crystal; symmetry; system; functional; remark; result
AlGaAs2(001) with a TiNi3 overlayer; -; -; ML-r2SCAN with HSE06 band edges; this method failed a lab check; Schottky barrier to the conduction band 0.91 eV
Ir7Ni3; C2/m; (11-2) face; ML-r²SCAN; -; surface energy 2.31 J m⁻²
O7Tl2U2; C2/m; -; ML-r²SCAN; -; electron effective mass 10.0 m₀
(CH3F)2(Cl2); P21/c; substitutional P impurity at the Cl site (P_{Cl}), in the growth limit that most favours this defect; ML-r2SCAN with HSE06 band edges; further charges may be stable; formation energy ΔEf with the Fermi level at the center of the bandgap 3.80 eV
CsCr3GaS7; P-1; -; ML-r2SCAN and r2SCAN+rVV10; -; ε_inf 7.23
non-crystalline SiYTaOx (Si:Y:Ta = 41:35:24); -; -; ML-r²SCAN; a learned potential made the glass; formation energy E_f -3.23 eV per atom
Cu2Ni2SnZn3; I-42d; (110) face; an ML model of the study of adsorption in HSE06 (starting from r2SCAN's structures); -; HSE06-calculated hydrogen adsorption energy ΔE_H -0.40 eV
ZrC(100) [Fm-3m] grown on Si2N2O(110) [Cmc21]; -; -; ML-r2SCAN+rVV10; this method failed a lab check; work of separation 1.72 J m⁻²